ML-r²SCAN gives amorphous Zn77Si13As10 oxide (remark: a learned potential made the glass) a zero-frequency dielectric constant of 11.

ML-r²SCAN gives a-Ge–Sb–S (19 at.% Ge, 26 at.% Sb and 55 at.% S) (remark: a learned potential made the glass) a zero-frequency dielectric constant of 15.

ML-r²SCAN predicts that a-Ge–Sb–Se–S (6 at.% Ge, 47 at.% Sb, 40 at.% Se and 7 at.% S) (remark: a learned potential made the glass) has a zero-frequency dielectric constant of 28.

ML-r²SCAN predicts that a-Si-La-B-O-N (cation ratio Si:La:B = 67:26:7, N/(N+O) = 0.42) (remark: a learned potential made the glass) has a zero-frequency dielectric constant of 12.

ML-r²SCAN predicts that a-Ge–As–P–Se (7 at.% Ge, 12 at.% As, 11 at.% P and 70 at.% Se) (remark: a learned potential made the glass) has a zero-frequency dielectric constant of 10.

ML-r²SCAN gives amorphous yttrium silicon zirconium oxide (Si/(Y+Si+Zr) = 0.1, Zr/(Y+Si+Zr) = 0.08) (remark: a learned potential made the glass) a zero-frequency dielectric constant of 18.

ML-r²SCAN predicts that a-Fe–Ge–Te (8 at.% Fe, 20 at.% Ge and 72 at.% Te) (remark: a learned potential made the glass) has a zero-frequency dielectric constant of 27.

ML-r²SCAN predicts that a-Hf-Mg-Y-O-N (cation ratio Hf:Mg:Y = 77:16:7, N/(N+O) = 0.5) (remark: a learned potential made the glass) has a zero-frequency dielectric constant of 23.

ML-r²SCAN gives a-TaSiLiPOx (Ta:Si:Li:P = 49:28:12:11) (remark: a learned potential made the glass) a zero-frequency dielectric constant of 10.

ML-r²SCAN predicts that a-CaSiOx (Ca:Si = 72:28) (remark: a learned potential made the glass) has a zero-frequency dielectric constant of 11.

ML-r²SCAN gives a-SiPAlSrOx (Si:P:Al:Sr = 69:13:9:9) (remark: a learned potential made the glass) a zero-frequency dielectric constant of 4.9.

ML-r²SCAN gives amorphous Ta80Mo15Ti5 oxide (remark: a learned potential made the glass) a zero-frequency dielectric constant of 19.

ML-r²SCAN predicts that a-BiGeInOx (Bi:Ge:In = 73:18:9) (remark: a learned potential made the glass) has a zero-frequency dielectric constant of 22.

ML-r²SCAN gives amorphous Sn75Ga21Ge4 oxide (remark: a learned potential made the glass) a zero-frequency dielectric constant of 14.

ML-r²SCAN gives amorphous Al59Ca27S14 oxide (remark: a learned potential made the glass) a zero-frequency dielectric constant of 9.

ML-r²SCAN gives a-Si-Al-Ca-O-N (cation ratio Si:Al:Ca = 87:7:6, N/(N+O) = 0.09) (remark: a learned potential made the glass) a zero-frequency dielectric constant of 4.9.

ML-r²SCAN gives a-TiCaOx (Ti:Ca = 60:40) (remark: a learned potential made the glass) a zero-frequency dielectric constant of 21.

ML-r²SCAN predicts that amorphous Si89Zr11 oxynitride with 16% N (remark: a learned potential made the glass) has a zero-frequency dielectric constant of 5.4.

ML-r²SCAN gives a-Zr-Ti-O (cation ratio Zr:Ti = 94:6) (remark: a learned potential made the glass) a zero-frequency dielectric constant of 24.

ML-r²SCAN gives a-Hf–Si (47 at.% Hf and 53 at.% Si) (remark: a learned potential made the glass) a zero-frequency dielectric constant of 17.

ML-r²SCAN gives a-BSiZrPOx (B:Si:Zr:P = 63:18:12:7) (remark: a learned potential made the glass) a zero-frequency dielectric constant of 4.9.

ML-r²SCAN gives amorphous zirconium silicon oxide (Zr₀.₇₅Si₀.₂₅O₂) (remark: a learned potential made the glass) a zero-frequency dielectric constant of 17.

ML-r²SCAN predicts that a-SnZnGaOx (Sn:Zn:Ga = 74:16:10) (remark: a learned potential made the glass) has a zero-frequency dielectric constant of 14.

ML-r²SCAN predicts that a-SiTiBGeOx (Si:Ti:B:Ge = 51:20:17:12) (remark: a learned potential made the glass) has a zero-frequency dielectric constant of 5.4.

ML-r²SCAN gives amorphous Ge58Y20P16La6 oxide (remark: a learned potential made the glass) a zero-frequency dielectric constant of 9.

ML-r²SCAN predicts that amorphous Zr53Al33Ga14 oxide (remark: a learned potential made the glass) has a zero-frequency dielectric constant of 17.

ML-r²SCAN predicts that a-Mg–Ge–Te–Se (6 at.% Mg, 31 at.% Ge, 58 at.% Te and 5 at.% Se) (remark: a learned potential made the glass) has a zero-frequency dielectric constant of 24.

ML-r²SCAN gives a-Si-La-Al-O-N (cation ratio Si:La:Al = 43:35:22, N/(N+O) = 0.29) (remark: a learned potential made the glass) a zero-frequency dielectric constant of 14.

ML-r²SCAN gives a-AlBaPTiOx (Al:Ba:P:Ti = 71:16:11:2) (remark: a learned potential made the glass) a zero-frequency dielectric constant of 9.

ML-r²SCAN predicts that a-NbBOx (Nb:B = 73:27) (remark: a learned potential made the glass) has a zero-frequency dielectric constant of 17.

ML-r²SCAN gives amorphous gallium germanium oxide (Ge/(Ga+Ge) = 0.12) (remark: a learned potential made the glass) a zero-frequency dielectric constant of 11.

ML-r²SCAN gives amorphous Zr42Ta30Te28 oxide (remark: a learned potential made the glass) a zero-frequency dielectric constant of 19.